Learned estimates of DFT results for known or invented materials.

With ML-r²SCAN, we obtain for CsCa2Ag3S8 (space group Pmc21) a hydrostatic pressure coefficient of the energy gap of -33 meV/GPa.
With ML-r2SCAN+rVV10, we obtain for radium oxide (space group Pnma) a hydrostatic pressure coefficient of the energy gap of -20 meV/GPa.